Calculated results with some random noise added

approximate HSE06 run on hafnium zirconate (Pc, no. 7), Mg on the Hf site paired with Ta on the Hf site, an ordered alloy (remark: the host may rearrange around Mg_Hf–Ta_Hf(+2); the host may rearrange around Mg_Hf–Ta_Hf(+1)) finished: transition level ε(2+/+) measured from the VBM = 0.66 eV
approximate HSE06 run on tungstenite (tungsten(IV) sulfide) (P6_3/mmc, no. 194), C on the S site paired with Mo on the W site finished: transition level ε(−/2−) measured from the VBM = 1.7 eV
approximate HSE06 run on zincblende SiGe, Si vacancy, an ordered alloy finished: transition level ε(0/−) measured from the VBM = 0.08 eV
approximate HSE06 run on hexagonal La2O3 (P-3m1), C on O's site finished: transition level ε(0/−) measured from the VBM = 2.72 eV
approximate HSE06 run on wurtzite gallium mononitride (P6_3mc, no. 186), B on the Ga site paired with Li on the Ga site finished: transition level ε(−/2−) measured from the VBM = 1.33 eV
approximate HSE06 run on beta-trisilicon tetranitride, Al on the Si site paired with Si on the N site finished: transition level ε(2+/0) measured from the VBM = 1.63 eV
approximate HSE06 run on tetragonal tin(II) oxide, H interstitial defect (remark: at or just beyond a band edge in HSE06) finished: transition level ε(+/−) measured from the VBM = 0.41 eV
approximate HSE06 run on CuAu-type InGaAs2, Be on the Ga site paired with a Ga vacancy, an ordered alloy (remark: Be_Ga–v_Ga(0) can rearrange into a lower defect; the host may rearrange around Be_Ga–v_Ga(0); Be_Ga–v_Ga(-1) can rearrange into a lower defect; Be_Ga–v_Ga can rearrange into a lower defect) finished: transition level ε(0/−) measured from the VBM = -0.45 eV
approximate HSE06 run on cubic yttrium sesquioxide, Hf on the Y site paired with Zr on the Y site finished: transition level ε(0/−) measured from the VBM = 4.92 eV
approximate HSE06 run on 4H-carborundum (P6_3mc, no. 186), B on the C site paired with F on the C site finished: transition level ε(2+/0) measured from the VBM = 1.91 eV
approximate HSE06 run on beta-gallium sesquioxide (C2/m, no. 12), In on the Ga site paired with the O self-interstitial finished: transition level ε(0/2−) measured from the VBM = 2.47 eV
approximate HSE06 run on zincblende gallium monoarsenide (F-43m, no. 216), Sn on the Ga site paired with a Ga vacancy (remark: Sn_Ga–v_Ga can rearrange into a lower defect) finished: transition level ε(0/−) measured from the VBM = 0.46 eV
approximate HSE06 run on cubic diamond (carbon), substitutional Al dopant paired with a substitutional Al dopant finished: transition level ε(+/0) measured from the VBM = 0.62 eV
approximate HSE06 run on corundum (aluminum(III) oxide), Cl on the O site paired with N on the O site finished: transition level ε(2+/+) measured from the VBM = 0.88 eV
approximate HSE06 run on alpha-quartz silicon(IV) oxide (P3_221, no. 154), Al on the Si site paired with N on the O site (remark: the host may rearrange around Al_Si–N_O(+2)) finished: transition level ε(2+/+) measured from the VBM = 0.68 eV
approximate HSE06 run on germanium-I, substitutional P dopant paired with a single vacancy finished: transition level ε(−/2−) measured from the VBM = 1.03 eV